Estimated by a model fitted to DFT

Formula & Space group & Case & Functional & Result \\
\hline
wurtzite aluminum nitride & P63mc & complex of zinc replacing aluminum and arsenic replacing nitrogen & surrogate HSE06 hybrid DFT & binding energy Eb for As(N)^{•••} + Zn(Al)^{×} -> (As(N)–Zn(Al))^{•••} (positive = bound) 2.44 eV \\
baddeleyite-type hafnia & - & complex of an interstitial chromium atom and nitrogen replacing oxygen & estimated HSE06 hybrid DFT & binding energy Eb for neutral pair from neutral constituents (positive = bound) 2.84 eV \\
wurtzite ZnO & P63mc & interstitial Cu next to interstitial Zn & ML-estimated HSE06 hybrid DFT & binding energy Eb for Cu(i)^{•} + Zn(i)^{••} + 2 e⁻ -> (Cu(i)–Zn(i))^{•} (positive = bound) -0.19 eV \\
silicon-I & - & complex of an interstitial lithium atom and an interstitial iron atom & surrogate HSE06 hybrid DFT & binding energy Eb for Fe(i)^{×} + Li(i)^{•} -> (Fe(i)–Li(i))^{•} (positive = bound) 0.17 eV \\
cubic indium(III) phosphide & F-43m & complex of molybdenum replacing indium and hafnium replacing indium & surrogate HSE06 hybrid DFT & binding energy Eb for Hf(In)^{•} + Mo(In)^{×} -> (Hf(In)–Mo(In))^{•} (positive = bound) 0.12 eV \\
2H-tungsten disulphide & P63/mmc & complex of an interstitial beryllium atom and barium replacing tungsten & estimated HSE06 hybrid DFT & binding energy Eb for Ba(W)′′ + Be(i)^{••} -> (Ba(W)–Be(i))^{×} (positive = bound) 2.27 eV \\
wurtzite gallium(III) nitride & - & complex of interstitial gallium and carbon replacing gallium & surrogate HSE06 hybrid DFT & binding energy Eb for neutral pair from neutral constituents (positive = bound) 4.29 eV \\
HfZrO4 & Pc & Ga on Hf's site next to La on Hf's site, an ordered alloy & ML-estimated HSE06 hybrid DFT & binding energy Eb for neutral pair from neutral constituents (positive = bound) 1.11 eV \\
4H-silicon carbide & - & complex of an interstitial nitrogen atom and an interstitial fluorine atom & estimated HSE06 hybrid DFT & binding energy Eb for neutral pair from neutral constituents (positive = bound) 2.77 eV \\
zircon-type ZrSiO4 & - & complex of nitrogen replacing oxygen and chlorine replacing oxygen & ML-predicted HSE06 hybrid DFT & binding energy Eb for Cl(O)^{•} + N(O)^{×} -> (Cl(O)–N(O))^{•} (positive = bound) 0.24 eV \\
beta-Ga2O3 & C2/m & Ag on Ga's site next to In on Ga's site & ML-HSE06 hybrid DFT & binding energy Eb for Fermi level at the host's own trapped hole's level (positive = bound) -0.01 eV \\
beta-silicon nitride & P63/m & complex of an interstitial chromium atom and tin replacing silicon & surrogate HSE06 hybrid DFT & binding energy Eb for Sn(Si)′′ + Cr(i)^{×} -> (Sn(Si)–Cr(i))′′ (positive = bound) 0.9 eV \\